Surrogate-model predictions

formula	method	remark	result
cubic YP (100)/orthorhombic FeP₂ (101) interface	ML-predicted r2SCAN+rVV10	this method failed a lab check: work of separation	ideal work of separation (W_sep) 1.9 J/m²
I41/amd Sn(100) on P2/c MgWO4(010)	ML-predicted r2SCAN+rVV10	this method failed a lab check: work of separation	ideal work of separation (W_sep) 0.3 J/m²
HfGeO₄ (112)–Ta (110) interface	ML-predicted r2SCAN+rVV10	this method failed a lab check: a work of adhesion's change between two substrates	separation work 3.1 J/m²
P63mc AlN(10-10) on C2/m MnPS3(001)	ML-predicted r2SCAN+rVV10	-	ideal work of separation (W_sep) 0.6 J/m²